Values estimated by a neural network for materials that may not exist (not simulated directly).

orthorhombic Cu1 Se5 (Cmcm, orthorhombic) / ML-DFT (PBEsol) / resistivity ρ at 300 K 49 uOhm cm